Formula & Space group & Case & Functional & Ionisation energy [eV] \\
\hline
AgGa(ThO3)2 & R-3 & (0001) surface & ML-r2SCAN+rVV10 & 5.00 \\